crystal; space group; theory; remark; result
amorphous Ga25Sb16Te49Se10; -; ML-r²SCAN+rVV10; a learned potential made the glass; formation energy per atom (E_form) -0.22 eV/atom
monoclinic Zn₁₆NbW₇O₃₂; C2, No. 5; ML-HSE06 hybrid DFT; -; predicted band-gap energy 0.57 eV